Provenance: each value below was estimated by a machine-learned model emulating the named method, and none was calculated or measured. Some random noise has been added.

With exchange and correlation described by ML-predicted HSE06, the neutral-pair binding energy for the first-neighbour pair formed by an extra B atom between lattice sites and the Au_Ga substitutional defect in InGaZnO4 is 3.60 eV.
Note on a single Zr atom replacing Al and substitutional Fe on the Al site on neighbouring sites in rhombohedral LaAlO3: binding energy (separated minus paired, all defects neutral) with ML-predicted HSE06 is 1.1 eV.
Applied to a defect pair in LaAlO3 with Sr at a site normally held by La next to substitutional Ni on the Al site, ML-predicted HSE06 gives the neutral complex binding energy as 0.4 eV.
We consider a single Al vacancy as a nearest neighbour of Ag occupying one Al site in α-Al2O3, for which the ML-predicted HSE06 complex binding energy (sum of the two neutral formation energies minus that of the neutral pair) is 0.5 eV.
For a pair of adjacent defects in Si2N2O comprising a single Ti interstitial and W substituting for N, the defect binding energy (pair and separate parts all uncharged, positive means bound) expected from ML-predicted HSE06 is 3.8 eV.
The binding energy (neutral pair relative to its separate neutral parts, positive if bound) that ML-predicted HSE06 assigns to an extra Na atom between lattice sites as a nearest neighbour of a single Cd atom replacing Ga in zinc-blende GaAs is 2.01 eV.
ML-predicted HSE06 pairing energy (isolated neutral defects minus neutral pair, positive if bound) for Bi on the Y sublattice paired with one Ti atom in place of a host Y atom at nearest-neighbour distance in bixbyite Y2O3: 0.86 eV.
